README: all listed values are machine-learned estimates of what the stated method would give and should not be cited as calculations or measurements. Some random noise has been added.

Modelling the Ga_Be–Cr_i pair in bromellite (beryllium monoxide) with estimated HSE06 hybrid DFT, one finds that the binding energy (positive if they attract) (between neutral defects) is 0.3 eV.
Turning to the $\mathrm{Al_{i}}$-$\mathrm{Mo_{i}}$ complex in tungstenite (S$_{2}$W) (P6$_{3}$/mmc, hexagonal), the estimated HSE06 hybrid DFT binding energy (positive if they attract) (between neutral defects) amounts to 2.03 eV.
We report the estimated HSE06 hybrid DFT association energy (positive = bound) for neutral pair from neutral constituents for the Bi–F complex (Bi<sub>O</sub>–F<sub>i</sub>) in m-HfO<sub>2</sub> as 2.2 eV.
[estimated HSE06 hybrid DFT] The pair binding energy (isolated defects minus complex) for neutral defects for gallium-site copper complexed with an interstitial zirconium atom in CuAu-I ordered In₀.₅Ga₀.₅As (P4̄m2, No. 115, ordered alloy phase) is 2.2 eV.
The entry for the Br-Br pair (Br_O–Br_O) in magnesium monoxide records the estimated HSE06 hybrid DFT pairing energy (neutral pair from neutral constituents, > 0 is attractive) as -0.2 eV.
Q: What is the estimated HSE06 hybrid DFT binding energy of the complex for neutral pair from neutral constituents (> 0 is attractive) for the P–O complex (P_O–O_i) in cubic scandium oxide (Ia-3)? A: 2.33 eV.
With estimated HSE06 hybrid DFT, the Eb for neutral defects (> 0 is attractive) for Bi on As's site next to interstitial Ni in cubic BAs (F-43m) is about 0.2 eV.
For gallium-site cobalt paired with a nickel interstitial in monoclinic gallium oxide, the estimated HSE06 hybrid DFT association energy for neutral pair from neutral constituents (positive if bound) is 0.2 eV.
The entry for the tungsten-ruthenium pair (W_i–Ru_i) in rhombohedral lanthanum aluminate records the estimated HSE06 hybrid DFT binding energy Eb for neutral pair from neutral constituents (> 0 is attractive) as 1.51 eV.
